Learned estimates of DFT results for materials that may not exist (not simulated directly)

We ran ML-r2SCAN+rVV10 on BiCdAsSe in R3m (evaluated at temperature T = 300 K) and found that its percent of lattice heat conduction due to interband phonon tunneling is 3.2.